{"compound": "Y2MnIr3P4", "space_group": "P-4m2", "method": "ML-r2SCAN meta-GGA", "RMS Fermi velocity [×10⁵ m/s]": 3.78}
{"compound": "CaMo2Ge", "space_group": "P42/mmc", "method": "ML-r2SCAN meta-GGA", "RMS Fermi velocity [×10⁵ m/s]": 3.77}
{"compound": "HfZr2CoCu2Al3", "space_group": "Amm2", "method": "ML-r2SCAN meta-GGA", "RMS Fermi velocity [×10⁵ m/s]": 2.51}
{"compound": "ordered NbTe0.5Se1.5", "space_group": "P-6m2", "method": "ML-r2SCAN+rVV10", "RMS Fermi velocity [×10⁵ m/s]": 2.06}
{"compound": "CaPt4Ge2Si", "space_group": "R-3m", "method": "ML-r2SCAN meta-GGA", "RMS Fermi velocity [×10⁵ m/s]": 7.51}
{"compound": "Pt3La", "space_group": "Cmce", "method": "ML-r2SCAN meta-GGA", "RMS Fermi velocity [×10⁵ m/s]": 3.91}
{"compound": "GaTi3O6", "space_group": "P-3m1", "method": "ML-r2SCAN+rVV10", "RMS Fermi velocity [×10⁵ m/s]": 2.56}
{"compound": "ordered HfMnRuSe0.75S0.25", "space_group": "C2/m", "method": "ML-r2SCAN meta-GGA", "RMS Fermi velocity [×10⁵ m/s]": 2.53}
{"compound": "La2PdPt4Fe3", "space_group": "P-4m2", "method": "ML-r2SCAN meta-GGA", "RMS Fermi velocity [×10⁵ m/s]": 3.37}
{"compound": "LaInCu6Pd4Pt3", "space_group": "P1", "method": "ML-r2SCAN meta-GGA", "RMS Fermi velocity [×10⁵ m/s]": 5.29}
{"compound": "YRu2SiN", "space_group": "Cmcm", "method": "ML-r2SCAN meta-GGA", "RMS Fermi velocity [×10⁵ m/s]": 3.98}
{"compound": "Mg4Sn5Pd12Pt10", "space_group": "I4/mmm", "method": "ML-r2SCAN meta-GGA", "RMS Fermi velocity [×10⁵ m/s]": 5.06}
{"compound": "Pt2Ni5Au2", "space_group": "C2/m", "method": "ML-r2SCAN meta-GGA", "RMS Fermi velocity [×10⁵ m/s]": 3.56}
{"compound": "Y2MgCu3", "space_group": "P-3m1", "method": "ML-r2SCAN meta-GGA", "RMS Fermi velocity [×10⁵ m/s]": 4.07}
{"compound": "CaZrAs2", "space_group": "R-3m", "method": "ML-r2SCAN+rVV10", "RMS Fermi velocity [×10⁵ m/s]": 5.75}
{"compound": "Y5Pb3", "space_group": "P63/mcm", "method": "ML-r2SCAN meta-GGA", "RMS Fermi velocity [×10⁵ m/s]": 2.44}
{"compound": "Hf3MgZn3", "space_group": "Imm2", "method": "ML-r2SCAN meta-GGA", "RMS Fermi velocity [×10⁵ m/s]": 3.77}
{"compound": "CaRuIrAl2", "space_group": "P4/nmm", "method": "ML-r2SCAN meta-GGA", "RMS Fermi velocity [×10⁵ m/s]": 4.88}
{"compound": "La6In2Cs2F", "space_group": "C2/m", "method": "ML-r2SCAN meta-GGA", "RMS Fermi velocity [×10⁵ m/s]": 2.18}
{"compound": "Np7C2Br3", "space_group": "Cmmm", "method": "ML-r2SCAN meta-GGA", "RMS Fermi velocity [×10⁵ m/s]": 2.03}
{"compound": "Nd4PdMn2", "space_group": "I4/mmm", "method": "ML-r2SCAN+rVV10", "RMS Fermi velocity [×10⁵ m/s]": 2.70}
{"compound": "La2RuCu3Sn4", "space_group": "P-4m2", "method": "ML-r2SCAN meta-GGA", "RMS Fermi velocity [×10⁵ m/s]": 4.70}
{"compound": "ordered Zn7Hf0.5Zr0.5", "space_group": "Pm", "method": "ML-r2SCAN meta-GGA", "RMS Fermi velocity [×10⁵ m/s]": 6.32}
{"compound": "Mn2Co2Al7", "space_group": "C2/m", "method": "ML-r2SCAN meta-GGA", "RMS Fermi velocity [×10⁵ m/s]": 3.17}
{"compound": "Ra3Ca3Ru4O14", "space_group": "Cm", "method": "ML-r2SCAN meta-GGA", "RMS Fermi velocity [×10⁵ m/s]": 2.73}
{"compound": "MgEu2SbCl3", "space_group": "P4/mmm", "method": "ML-r2SCAN+rVV10", "RMS Fermi velocity [×10⁵ m/s]": 1.73}
{"compound": "Hf2Mg", "space_group": "I4/mmm", "method": "ML-r2SCAN meta-GGA", "RMS Fermi velocity [×10⁵ m/s]": 4.41}
{"compound": "TiNbZn2", "space_group": "P4/mmm", "method": "ML-r2SCAN meta-GGA", "RMS Fermi velocity [×10⁵ m/s]": 5.00}
{"compound": "Ti7CrBAu6C3", "space_group": "Cm", "method": "ML-r2SCAN meta-GGA", "RMS Fermi velocity [×10⁵ m/s]": 2.60}
{"compound": "Hf6Mg9CoSi2Ni9", "space_group": "P-31m", "method": "ML-r2SCAN meta-GGA", "RMS Fermi velocity [×10⁵ m/s]": 3.24}
{"compound": "La6AgMg5", "space_group": "Cmmm", "method": "ML-r2SCAN meta-GGA", "RMS Fermi velocity [×10⁵ m/s]": 2.90}
{"compound": "ReNi2", "space_group": "P63/mmc", "method": "ML-r2SCAN meta-GGA", "RMS Fermi velocity [×10⁵ m/s]": 2.85}